Surrogate-model predictions

Pm-3m Ni3Si(110) deposited on P-3m1 BaMg2As2(0001) was studied in ML-estimated r2SCAN+rVV10 (remark: this method failed a lab check: work of separation), where its work of separation equals 2.3 J/m². Within ML-estimated r2SCAN+rVV10, Cm ScAl3N4(010) [wurtzite (11-20)] deposited on Cmc21 Si2N2O(100) is found to have a work of separation of 3.5 J/m². P63/mmc K3Sb(0001) deposited on Fm-3m K2Te(111) was studied in ML-estimated r2SCAN+rVV10, where its work of separation equals 0.4 J/m². Pnnm CaCl2(110) on R-3m RbYS2(10-14) was studied in ML-estimated r2SCAN+rVV10, where its work of separation equals 0.6 J/m². Within ML-estimated r2SCAN+rVV10, Pm-3m SmRh(111) on P63/mmc CuS(0001) is found to have a work of separation of 3.1 J/m². Within ML-estimated r2SCAN+rVV10, C2/m Nb6C5(11-1) on P63/mmc Mg(10-11) is found to have a work of separation of 2.5 J/m². Within ML-estimated r2SCAN+rVV10, P42/mnm MoO2(001) deposited on P63/mmc Ta2AlC(0001) is found to have a work of separation of 3.9 J/m². Fm-3m InTe(100) deposited on Pnma PtSi(011) was studied in ML-estimated r2SCAN+rVV10, where its work of separation equals 1.1 J/m².